Estimates from a network trained on simulations:

ML-DFT (r2SCAN) run on amorphous Co52B35Al8P5 oxide (remark: a learned potential made the glass) finished: static dielectric constant = 8
ML-r2SCAN+rVV10 run on tetragonal Ba2TiSi2O8(100) deposited on trigonal SnSe2(0001) (remark: this method failed a lab check) finished: ideal work of separation = 0.3 J/m^2
ML-DFT (r2SCAN) run on Cu2ZnSi [R3m] finished: shear modulus G = 41 GPa
ML-r2SCAN+rVV10 with HSE06 band edges run on rhombohedral AgInO2(01-12)/orthorhombic Ca3VN3(100) heterointerface finished: ΔEv (AgInO2 relative to Ca3VN3) = -1.4 eV
ML-r2SCAN+rVV10 run on FeMgPtSb [F-43m] finished: shear modulus G = 32 GPa
ML-DFT (r2SCAN) run on Hf2Ga3 on top of Ge(110) finished: energy per unit interface area = 0.8 J/m^2
ML-DFT (r2SCAN) run on Sc4Mn2AuMg [R-3m] finished: bulk modulus = 70 GPa
ML-r2SCAN+rVV10 run on Al2Si5O13 [P-1] finished: shear modulus G = 38 GPa